Estimated by a model fitted to DFT

{"formula": "polar orthorhombic HfO2", "sg": "Pca21", "case": "Y substituting for Hf beside a Br atom occupying an O site", "xc": "surrogate HSE06", "remark": "shallow levels aren't counted", "E_C − ε(+3/+2) [eV]": 5.73}